Rough figures, taken from calculations and perturbed at random

At the approximate HSE06 level, the C_Si-Hf_Si pair in β-Si3N4 shows an energy of the +1/0 transition below the conduction band bottom of 5.22 eV. At the approximate HSE06 level, the first-neighbour pair formed by the Se_S substitutional defect and the Re_Mo substitutional defect in 2H-MoS2 (remark: the donor level of Re_Mo is probably too deep) shows a binding energy (positive if they attract) (Re_Mo(0) + Se_S(0) + e⁻ → Re_Mo–Se_S(-1)) of 0.43 eV. According to approximate HSE06, Si substituting for Hf paired with substitutional Sr on the Hf sublattice in monoclinic HfO2 (space group P21/c) (remark: the host may rearrange around Si_Hf–Sr_Hf(0); the host may rearrange around Sr_Hf(0)) has a charge-neutral pair binding energy of 2.09 eV. According to approximate HSE06, Ge replacing a La atom paired with Ge substituting for La in hexagonal La2O3 (space group P-3m1) has a complex binding energy with E_F at mid-gap of 0.17 eV. At the approximate r2SCAN level, Ga migration by the interstitial mechanism in SiO2 (space group P3221) (α-quartz, charge +3) shows a migration barrier (along [0 0 1]) of 0.26 eV. According to approximate r2SCAN, In_Y with a neighbouring V_Y, q = -3 in YOF (rhombohedral) has a migration barrier (within the (0 0 1) plane) of 3.33 eV. According to approximate HSE06, Ge on Ti moving with a neighbouring V_Ti in the -4 charge state in TiO2 (rutile) has a migration enthalpy (along [0 0 1]) of 1.33 eV. According to approximate r2SCAN, Hf interstitial in charge state 0 in Si (diamond-cubic, unpaired electrons: 2) (remark: If the spin changes on the way, to 0 unpaired electrons, the barrier in HSE06 could be as low as 2.17 eV) has a diffusion barrier (in all three dimensions) of 1.75 eV. At the approximate HSE06 level, N substituting for O next to N in place of one O atom in InGaZnO4 (space group P2/m) (an ordered alloy) shows a binding energy (positive if they attract) (N_O(0) + N_O(+1) → N_O–N_O(+1)) of 1.67 eV. According to approximate HSE06, a complex of the N vacancy and Si on the Ga sublattice at nearest-neighbour separation in wurtzite GaN has a complex binding energy, Si_Ga(+1) + v_N(-1) → Si_Ga–v_N(0) of -0.08 eV. According to approximate HSE06, Ge atom at an interstitial site in the 0 charge state in cuprite Cu2O (remark: The lowest form's or the saddle's largest moves, in the smaller cell and then in HSE06, add up to over 0.8 Å, so HSE06's value is less sure) has a kinetic barrier to long-range diffusion (in all three dimensions) of 0.7 eV. According to approximate HSE06, substitutional Ta on the W site adjacent to the O-on-Se substitution in 2H-WSe2 has a Fermi-level-dependent binding energy at the valence band's top of 0.37 eV. According to approximate HSE06, N at a site normally held by B adjacent to a vacant B site in h-BN (remark: N_B–v_B(+2) may not be converged; N_B(+2) may not be converged; v_B can rearrange into a lower defect) has a pair binding energy (N_B(+2) + v_B(0) → N_B–v_B(+2)) of 4.28 eV. According to approximate HSE06, Zr on the Al site beside La at an Al site in alpha-Al2O3 (space group R-3c) (remark: some electrons of La_Al–Zr_Al(-2) may be the host's own) has a binding energy for E_F pinned at the conduction band's bottom of 0.91 eV. At the approximate HSE06 level, a nearest-neighbor pair of a Sn atom occupying a C site and substitutional Be on the C sublattice in C (space group Fd-3m) shows a binding energy (attraction positive) for Be_C(-2) + Sn_C(0) → Be_C–Sn_C(-2) of -0.77 eV. At the approximate HSE06 level, Li occupying one Al site directly beside Zn at a site normally held by Al in wurtzite AlN shows a pair binding energy (Li_Al(0) + Zn_Al(0) → Li_Al–Zn_Al(0)) of 0.34 eV. According to approximate HSE06, an extra H atom between lattice sites directly beside Ga on the Mg sublattice in periclase (MgO) has a E(0/-2) − E_VBM of 6.37 eV. According to approximate HSE06, Be replacing a Si atom paired with an O atom at an interstitial site in 4H-SiC (space group P63mc) (remark: Be_Si–O_i can rearrange into a lower defect) has a binding energy (positive if they attract) (Be_Si(-2) + O_i(0) → Be_Si–O_i(-2)) of 0.82 eV. At the approximate HSE06 level, N on O's site in zircon (ZrSiO4) shows a 0/-1 charge-state transition energy above the VBM of 2.57 eV. According to approximate r2SCAN, Sb migration by the interstitial mechanism in LaAlO3 (space group R-3c) (rhombohedral, charge +1) (remark: r2SCAN's barrier changed by -0.58 eV from the smaller supercell to the larger, so it may not be converged in the cell's size; The lowest form's or the saddle's largest moves, in the smaller cell and then in HSE06, add up to over 0.8 Å, so HSE06's value is less sure) has a migration enthalpy (in all three dimensions) of 1.86 eV. At the approximate HSE06 level, a Ca atom occupying a Zr site beside a Ca_Zr substitution in monoclinic ZrO2 (remark: the host may rearrange around Ca_Zr–Ca_Zr(-2)) shows a (-2/-4) level measured from the valence band maximum of 2.25 eV. At the approximate HSE06 level, hafnium replacing an yttrium atom in bixbyite Y2O3 shows an energy of the 0/-1 transition above the valence band top of 5.65 eV. At the approximate HSE06 level, F_i in charge state -1 in WS2 (bulk 2H) (remark: r2SCAN's barrier changed by -0.12 eV from the smaller supercell to the larger, so it may not be converged in the cell's size) shows a migration barrier (within the (0 0 1) plane) of 1 eV. According to approximate HSE06, a Mg atom occupying a Ga site paired with a Ga vacancy in zinc-blende GaAs (remark: Mg_Ga–v_Ga can rearrange into a lower defect) has a location of ε(-2/-3) above the valence band edge of 0.96 eV. According to approximate HSE06, a complex of the C-on-O substitution and Hf substituting for Ga at nearest-neighbour separation in β-Ga2O3 (remark: the host may rearrange around C_O–Hf_Ga(+3); the host may rearrange around C_O–Hf_Ga(+2)) has an energy of the +3/+2 transition above the valence band top of 1.47 eV. According to approximate HSE06, F at a site normally held by O and an empty Ge lattice site on neighbouring sites in rutile GeO2 (remark: F_O–v_Ge(+2) can rearrange into a lower defect; the host may rearrange around F_O–v_Ge(+2); a lower state of F_O–v_Ge(+2) may be missing; F_O–v_Ge(+1) can rearrange into a lower defect; the host may rearrange around F_O–v_Ge(+1); F_O–v_Ge can rearrange into a lower defect) has a thermodynamic +2/+1 level above the valence band of 0.32 eV. According to approximate HSE06, La substituting for Hf paired with Ta on the Hf site in Hf0.5Zr0.5O2 in hafnia's polar orthorhombic form, with Hf and Zr in alternate (001) planes (remark: some electrons of La_Hf–Ta_Hf(-5) may be the host's own; La_Hf–Ta_Hf(-5) may not be converged; some electrons of Ta_Hf(-4) may be the host's own) has a binding energy when E_F lies at the conduction band's bottom of -0.02 eV. According to approximate HSE06, substitutional Si on the In site in the first coordination shell of Sn on the In sublattice in zinc-blende InP has a binding energy (Fermi level at mid-gap) of -0.47 eV. At the approximate r2SCAN level, Ti_int carrying total charge +4 in wurtzite ZnO (remark: In r2SCAN a form with the displaced host atom further from the guest, or the host further rearranged, lies up to 0.5 eV below the lowest compact form) shows an activation energy for migration (within the (0 0 1) plane) of 1.39 eV. At the approximate HSE06 level, the nearest-neighbour pair of the Ti-on-Hf substitution and the La_Hf substitutional defect in zircon-type HfSiO4 shows an association energy for La_Hf(-1) + Ti_Hf(0) → La_Hf–Ti_Hf(-1) of 0.07 eV. According to approximate r2SCAN, Ti on the Be site paired with a Be vacancy with charge 0 in wurtzite BeO has an activation energy for migration (within the (0 0 1) plane) of 1.5 eV. At the approximate r2SCAN level, migration of interstitial phosphorus in AlAs (space group F-43m) (zinc-blende, charge +1) shows a migration barrier (in all three dimensions) of 0.52 eV.